Estimates, from a fitted model

Columns: ML-estimated band gap E_g [eV]; ML-estimated Debye temperature Θ_D [K]; ML-estimated Knoop hardness [GPa]
FeInSe0.45S1.55 0.97, 242, 2.51
GaBiSr0.97Ba0.03O6 2.51, 328, 4.65
bismuth lanthanum yttrium telluride (Bi0.02La0.98YTe3) 0.74, 200, 1.77
Li0.49Tl0.01GePb1.75S4 2.03, 201, 1.33
Cs2AgBiBr5.5Cl0.5 2.27, 138, 0.73
zinc cobalt chloride (ZnCoCl4) 4.04, 205, 1.29
cadmium mercury selenide (Cd0.55Hg0.45Se) 0.73, 162, 0.67
Nb0.4Ta0.6S3 0.81, 268, 3.27